Task: estimate the ML-DFT-HSE06 result for Y2Ba2GeO7(100) surface [#113] (from the bulk band edges).
Answer: valence band maximum below the vacuum level 5.85 eV

Task: estimate the ML-DFT-r2SCAN result for the (11-20) surface of CaCN2 [R-3m] (from the bulk band edges).
Answer: valence band maximum below the vacuum level 4.74 eV

Q: What does ML-DFT-HSE06 give for PtB4O7(110) surface [#31] (from the bulk band edges)?
A: The valence band maximum below the vacuum level is 7.64 eV.

Task: estimate the ML-DFT-r2SCAN result for BeSiAs2(110) surface [#122] (from the bulk band edges).
Answer: valence band maximum below the vacuum level 5.35 eV

Q: What does ML-DFT-r2SCAN give for RbMgAsO4(101) surface [#62] (from the bulk band edges)?
A: The valence band maximum below the vacuum level is 5.79 eV.

Task: estimate the ML-DFT-HSE06 result for the (131) surface of BaAgScSe2S [Cmcm] (from the bulk band edges).
Answer: valence band maximum below the vacuum level 4.75 eV

Task: estimate the ML-DFT-r2SCAN result for K4UO2(PO4)2(001) surface [#137] (from the bulk band edges).
Answer: valence band maximum below the vacuum level 5.18 eV

Q: What does ML-DFT-HSE06 give for Ho2CF2(0001) surface [#164] (from the bulk band edges) (remark: 4f levels left out)?
A: The valence band maximum below the vacuum level is 4.42 eV.